Estimated by a model fitted to DFT

Q: What does ML-predicted HSE06 give for the Be_i-H_i complex in monoclinic HfO2?
A: The association energy for Be_i(0) + H_i(-1) → Be_i–H_i(-1) is 0.37 eV.

Q: What does ML-estimated HSE06 give for the first-neighbour pair formed by P at a site normally held by Si and a single Mn interstitial in 4H-SiC?
A: The complex binding energy, P_Si(+1) + Mn_i(+2) → P_Si–Mn_i(+3) is -0.95 eV.